Machine-learning estimates, not calculations

Task: estimate the ML-estimated r2SCAN+rVV10 result for ThNiSn(110) deposited on Bi2S3(100).
Answer: work of separation 1.6 J/m²

Q: What does ML-estimated r2SCAN+rVV10 give for Ni3S2(01-12) deposited on InP(110) (remark: this method failed a lab check: work of separation)?
A: The work of separation is 1.4 J/m².

Task: estimate the ML-estimated r2SCAN+rVV10 result for CuTe(001) deposited on AlInAs2(001) [zincblende (100)] (remark: this method failed a lab check: work of separation).
Answer: work of separation 0.4 J/m²

Q: What does ML-estimated r2SCAN+rVV10 give for CaAl4O7(110) deposited on BeSiN2(100)?
A: The work of separation is 2.2 J/m².

Task: estimate the ML-estimated r2SCAN+rVV10 result for TiC(100) deposited on OsSb2(110) (remark: this method failed a lab check: work of separation).
Answer: work of separation 1.1 J/m²

Task: estimate the ML-estimated r2SCAN+rVV10 result for I4/mmm In(110) on Cmcm ScSi(111).
Answer: work of separation 1.4 J/m²

Q: What does ML-estimated r2SCAN+rVV10 give for ZnSe(110) deposited on SrTe(100)?
A: The work of separation is 0.3 J/m².

Q: What does ML-estimated r2SCAN+rVV10 give for LuN(100) deposited on CaTiO3(010)?
A: The work of separation is 1.5 J/m².

Q: What does ML-estimated r2SCAN+rVV10 give for P42/mnm MoO2(001) on Fm-3m SrO(100) (remark: this method failed a lab check: work of separation)?
A: The work of separation is 1.7 J/m².

Task: estimate the ML-estimated r2SCAN+rVV10 result for Cu3Sn(021) deposited on BeO(10-10) (remark: this method failed a lab check: work of separation).
Answer: work of separation 1 J/m²

Task: estimate the ML-estimated r2SCAN+rVV10 result for AlSb(100) deposited on LiAlSi(110).
Answer: work of separation 1 J/m²

Q: What does ML-estimated r2SCAN+rVV10 give for AlGaN2(010) [wurtzite (10-10)] deposited on MgSiN2(100)?
A: The work of separation is 4.1 J/m².

Task: estimate the ML-estimated r2SCAN+rVV10 result for Ag2BaSnSe4(001) deposited on Ba2ZnSb2(010).
Answer: work of separation 0.6 J/m²

Task: estimate the ML-estimated r2SCAN+rVV10 result for tetragonal YSi2(001) deposited on AgScSe2(0001) (remark: this method failed a lab check: work of separation).
Answer: work of separation 1.3 J/m²

Q: What does ML-estimated r2SCAN+rVV10 give for Ta2C(01-11) deposited on MnPt(101)?
A: The work of separation is 3.7 J/m².

Task: estimate the ML-estimated r2SCAN+rVV10 result for BiTi8O7(010) deposited on Gd2BiO2(001).
Answer: work of separation 2.9 J/m²